Machine-learning estimates for known or invented materials (not simulated directly):

| Compound | Space group | Method | Predicted band gap [eV] |
|---|---|---|---|
| NaLaScTaO6 | Pc | ML-HSE06 | 5.45 |